{"compound": "CaZnO2", "space_group": "Pnma", "system": "(001)-oriented surface, from the bulk band edges", "method": "ML-HSE06", "CBM depth below vacuum [eV]": 3.12}
{"compound": "Sr2NbV4SbO14", "space_group": "P2_1/c", "system": "(001)-oriented surface, from the bulk band edges", "method": "ML-r2SCAN+U", "CBM depth below vacuum [eV]": 3.52}
{"compound": "Sr3Ga2O6", "space_group": "I4/mmm", "system": "(001)-oriented surface, from the bulk band edges", "method": "ML-HSE06", "CBM depth below vacuum [eV]": 2.18}
{"compound": "Ag2BeSnS4", "space_group": "P2_1/c", "system": "(001)-oriented surface, from the bulk band edges", "method": "ML-HSE06", "CBM depth below vacuum [eV]": 4.11}
{"compound": "Mn2GeO4", "space_group": "Fd-3m", "system": "(111)-oriented surface, from the bulk band edges", "method": "ML-r2SCAN+U", "CBM depth below vacuum [eV]": 2.43}
{"compound": "LuAl3Si7C9", "space_group": "P-1", "system": "(012)-oriented surface, from the bulk band edges", "method": "ML-HSE06", "CBM depth below vacuum [eV]": 3.13}
{"compound": "LuSc3O6", "space_group": "R-3m", "system": "(10-14) surface, from the bulk band edges", "method": "ML-r2SCAN", "CBM depth below vacuum [eV]": 1.51}
{"compound": "In4Ti3O12", "space_group": "Pc", "system": "(010)-oriented surface, from the bulk band edges", "method": "ML-HSE06", "CBM depth below vacuum [eV]": 4.11}
{"compound": "NiZn(SeO4)2", "space_group": "P-3m1", "system": "(10-11) surface, from the bulk band edges", "method": "ML-r2SCAN+U", "CBM depth below vacuum [eV]": 5.45}
{"compound": "CdB6Sb4O18", "space_group": "P312", "system": "(10-11) surface, from the bulk band edges", "method": "ML-HSE06", "CBM depth below vacuum [eV]": 3.75}
{"compound": "CaPO3", "space_group": "P-1", "system": "(001) surface, from the bulk band edges", "method": "ML-HSE06", "CBM depth below vacuum [eV]": 1.12}
{"compound": "MgZrPt2Sb2", "space_group": "I-42d", "system": "(110)-oriented surface, from the bulk band edges", "method": "ML-HSE06", "CBM depth below vacuum [eV]": 3.41}
{"compound": "PrBi2O4Cl", "space_group": "P4/mmm", "system": "(113) surface, from the bulk band edges", "method": "ML-r2SCAN", "remark": "4f levels left out", "CBM depth below vacuum [eV]": 4.12}
{"compound": "Li3RhH6", "space_group": "Pnma", "system": "(121) surface, from the bulk band edges", "method": "ML-HSE06", "CBM depth below vacuum [eV]": 2.49}
{"compound": "In2AsTe", "space_group": "P-3m1", "system": "(0001)-oriented surface, from the bulk band edges", "method": "ML-r2SCAN+rVV10", "CBM depth below vacuum [eV]": 4.59}
{"compound": "CaCdAsH", "space_group": "R-3m", "system": "(01-15)-oriented surface, from the bulk band edges", "method": "ML-HSE06", "CBM depth below vacuum [eV]": 2.46}
{"compound": "NaNO3", "space_group": "R3m", "system": "(11-20) surface, from the bulk band edges", "method": "ML-r2SCAN", "CBM depth below vacuum [eV]": 3.29}
{"compound": "SiSeTe", "space_group": "C2/m", "system": "(001)-oriented surface, from the bulk band edges", "method": "ML-r2SCAN+rVV10", "CBM depth below vacuum [eV]": 4.16}
{"compound": "ZnSb2F12", "space_group": "P-1", "system": "(001)-oriented surface, from the bulk band edges", "method": "ML-HSE06", "CBM depth below vacuum [eV]": 5.90}
{"compound": "MgFeO2", "space_group": "C2/m", "system": "(11-2) surface, from the bulk band edges", "method": "ML-r2SCAN+U", "CBM depth below vacuum [eV]": 1.26}
{"compound": "CsIF", "space_group": "I4/mmm", "system": "(110)-oriented surface, from the bulk band edges", "method": "ML-r2SCAN+rVV10", "CBM depth below vacuum [eV]": 2.82}
{"compound": "C10H8CaClN3O2", "space_group": "P-1", "system": "(100)-oriented surface, from the bulk band edges", "method": "ML-HSE06", "CBM depth below vacuum [eV]": 2.33}
{"compound": "Sr2Si3O8", "space_group": "C2/m", "system": "(101)-oriented surface, from the bulk band edges", "method": "ML-r2SCAN", "CBM depth below vacuum [eV]": 1.16}
{"compound": "LiCuAl2O4", "space_group": "P-3m1", "system": "(0001) surface, from the bulk band edges", "method": "ML-HSE06", "CBM depth below vacuum [eV]": -0.52}